Source of all values: a machine-learned model estimating the named method's output, not calculations or measurements. Some random noise has been added.

Going by ML-r2SCAN meta-GGA, the segregation energy per atom (most stable interface position minus a position inside the semiconductor) for an extra Zn atom between lattice sites at the interface between La and Si (100) (remark: an idealized interface) should be about -2.5 eV.
Entry for a single Sb atom replacing Si at the interface that Si (110) forms with Ca5Ge3 (remark: an idealized interface): ML-r2SCAN meta-GGA interfacial dopant segregation energy = about -0.9 eV.
Going by ML-r2SCAN meta-GGA, the interface segregation energy (lowest-energy interface site minus semiconductor bulk site) for C occupying one Si site at the boundary between Si (110) and a film of Ni2Ga3 (remark: an idealized interface) should be -0.85 eV.
The ML-r2SCAN meta-GGA data give the segregation energy per dopant atom for interstitial H at the boundary between SiGe (100) and a film of Ni3Ge (Cu3Au type) (remark: an idealized interface) as -1.06 eV.
Property: segregation energy (dopant energy at the best interface site minus that inside the semiconductor); system: a single Sc interstitial at the interface that Si (100) forms with amorphous SiO1.22N0.52 (remark: an idealized interface; a learned potential made the glass); ML-r2SCAN meta-GGA value: -1.6 eV.
The predicted dopant segregation energy (best interface site relative to the semiconductor interior, negative if the interface is preferred) for one Pt atom in an interstitial position where V3B2 meets Si (111) (remark: an idealized interface), using ML-r2SCAN meta-GGA, is -2.4 eV.
Estimated bulk-to-interface transfer energy (dopant energy at the best interface site minus that in the semiconductor) for the FeCo2Si/Si (110) interface with an interstitial C atom (remark: an idealized interface) (ML-r2SCAN meta-GGA): -2.06 eV.
Question: For the Cr_i defect in the interfacial region of TaB2/Si (111) (remark: an idealized interface), what is the solute segregation energy (energy with the dopant at its preferred interface site less that with it in the semiconductor) in ML-r2SCAN meta-GGA? Answer: about -2.12 eV.
According to ML-r2SCAN meta-GGA, the segregation energy (minimum dopant energy over interface sites minus its energy within the semiconductor) for the TiOs/Si (111) heterointerface hosting an interstitial Ag atom (remark: an idealized interface) equals about -2.3 eV.
